# Machine-learning estimates

At the ML-DFT (r2SCAN) level, CaTiPdZn (F-43m) shows a plasma frequency ω_p of 3.30 eV.
At the ML-DFT (r2SCAN) level, AlCa4IrSi2 (I4/mcm) shows a plasma frequency ω_p of 2.42 eV.
At the ML-DFT (r2SCAN) level, AgLa3P3Rh4Sc3 (P-6c2) shows a plasma frequency ω_p of 2.68 eV.
At the ML-DFT (r2SCAN) level, CaCuP2 (Cmcm) shows a plasma frequency ω_p of 5.65 eV.